Machine-learning estimates, not calculations

ML-predicted HSE06 run on diamond cubic Si, extra Fe atom between lattice sites and Zn substituting for Si on neighbouring sites finished: binding energy for Zn_Si(-2) + Fe_i(+1) → Zn_Si–Fe_i(-1) = 1.3 eV
ML-estimated HSE06 run on bulk 2H-MoS2, Be_i defect with a single O interstitial as its nearest neighbour finished: binding energy (positive if they attract) (Fermi level at the valence band's top) = 0.3 eV